Task: estimate the ML-r2SCAN+rVV10 with HSE06 band edges result for a BaNb4O6(001) (P4/mmm) contact to BaPdS2(110) (Cmcm) (remark: this method failed a lab check).
Answer: n-type Schottky barrier 0.0 eV

Task: estimate the ML-r2SCAN+rVV10 with HSE06 band edges result for a ZrSi2(001) (Cmcm) contact to ScF3(110) (Pm-3m) (remark: this method failed a lab check).
Answer: n-type Schottky barrier 1.9 eV

Task: estimate the ML-r2SCAN+rVV10 with HSE06 band edges result for a K(110) (Im-3m) contact to Te2SO7(010) (Pmn2_1) (remark: this method failed a lab check).
Answer: n-type Schottky barrier 1.5 eV

Task: estimate the ML-r2SCAN+rVV10 with HSE06 band edges result for P-3m1 HfTe2(0001) on P-4m2 AlGaAs2(100) [zincblende (110)] (remark: this method failed a lab check).
Answer: n-type Schottky barrier 1.2 eV

Task: estimate the ML-r2SCAN+rVV10 with HSE06 band edges result for Pm-3n Mo3Ga(111) on Fm-3m LaP(100), fit 2 (remark: this method failed a lab check).
Answer: n-type Schottky barrier -0.4 eV

Task: estimate the ML-r2SCAN+rVV10 with HSE06 band edges result for a Mo(100) (Im-3m) contact to HfZrO4(110) (P-1) [baddeleyite (110)] (remark: this method failed a lab check).
Answer: n-type Schottky barrier 1.3 eV

Task: estimate the ML-r2SCAN+rVV10 with HSE06 band edges result for a Ti3InN(111) (Pm-3m) contact to Bi2SiO5(100) (Cmc2_1) (remark: this method failed a lab check).
Answer: n-type Schottky barrier 1.1 eV

Task: estimate the ML-r2SCAN+rVV10 with HSE06 band edges result for an Al(111) (Fm-3m) contact to LaFeO3(110) (Pnma) (remark: this method failed a lab check).
Answer: n-type Schottky barrier 1.2 eV

Task: estimate the ML-r2SCAN+rVV10 with HSE06 band edges result for a Sc2C(01-11) (P-3m1) contact to NaN3(11-20) (R-3m) (remark: this method failed a lab check).
Answer: n-type Schottky barrier 1.3 eV

Q: What does ML-r2SCAN+rVV10 with HSE06 band edges give for P42/mnm RuO2(100) on P-3m1 Ge2Sb2Te5(0001) (remark: this method failed a lab check)?
A: The n-type Schottky barrier is 0.4 eV.

Task: estimate the ML-r2SCAN+rVV10 with HSE06 band edges result for a ZrIr3(111) (Pm-3m) contact to Be2C(111) (Fm-3m) (remark: this method failed a lab check).
Answer: n-type Schottky barrier 1.3 eV

Task: estimate the ML-r2SCAN+rVV10 with HSE06 band edges result for Pm-3m ScPt3(100) on P-3m1 Ba5Nb4O15(0001) (remark: this method failed a lab check).
Answer: n-type Schottky barrier 0.2 eV

Task: estimate the ML-r2SCAN+rVV10 with HSE06 band edges result for a TaC(100) (Fm-3m) contact to Cs2O(0001) (R-3m) (remark: this method failed a lab check).
Answer: n-type Schottky barrier 1.7 eV

Q: What does ML-r2SCAN+rVV10 with HSE06 band edges give for P63/mmc Co(0001) on R-3m RbDyS2(0001) (remark: this method failed a lab check; 4f levels left out)?
A: The n-type Schottky barrier is 2.9 eV.

Task: estimate the ML-r2SCAN+rVV10 with HSE06 band edges result for an YSi2(001) (I4_1/amd) contact to SrCN2(01-12) (R-3m) (remark: this method failed a lab check).
Answer: n-type Schottky barrier 1.9 eV

Q: What does ML-r2SCAN+rVV10 with HSE06 band edges give for a SrAg5(0001) (P6/mmm) contact to WSe2(0001) (P6_3/mmc) (remark: this method failed a lab check)?
A: The n-type Schottky barrier is 0.4 eV.

Q: What does ML-r2SCAN+rVV10 with HSE06 band edges give for Pm-3m PrMg(110) on R-3m Bi2Se3(0001) (remark: this method failed a lab check; 4f levels left out)?
A: The n-type Schottky barrier is -0.6 eV.

Q: What does ML-r2SCAN+rVV10 with HSE06 band edges give for a FeCo(110) (Pm-3m) contact to RhF3(10-14) (R-3c) (remark: this method failed a lab check)?
A: The n-type Schottky barrier is 1.6 eV.

Task: estimate the ML-r2SCAN+rVV10 with HSE06 band edges result for Fm-3m Cu(100) on Pnma MoO3(100) (remark: this method failed a lab check).
Answer: n-type Schottky barrier 0.2 eV

Task: estimate the ML-r2SCAN+rVV10 with HSE06 band edges result for Imm2 Cu2GeTe3(010) on Pnma SrCaSi(100) (remark: this method failed a lab check).
Answer: n-type Schottky barrier 0.7 eV

Q: What does ML-r2SCAN+rVV10 with HSE06 band edges give for a V3Sb(110) (Pm-3n) contact to Ba2ZnN2(001) (I4/mmm) (remark: this method failed a lab check)?
A: The n-type Schottky barrier is 0.2 eV.

Q: What does ML-r2SCAN+rVV10 with HSE06 band edges give for a NbAs2(001) (C2/m) contact to AlGaAs2(112) (P-4m2) [zincblende (110)] (remark: this method failed a lab check)?
A: The n-type Schottky barrier is 1.1 eV.

Task: estimate the ML-r2SCAN+rVV10 with HSE06 band edges result for I4/mmm Y2BiO2(001) on Fdd2 PtF4(110) (remark: this method failed a lab check).
Answer: n-type Schottky barrier 1.2 eV

Task: estimate the ML-r2SCAN+rVV10 with HSE06 band edges result for a Pt2Si3(0001) (P6_3/mmc) contact to Zr3GeO8(101) (I-42m) (remark: this method failed a lab check).
Answer: n-type Schottky barrier 1.5 eV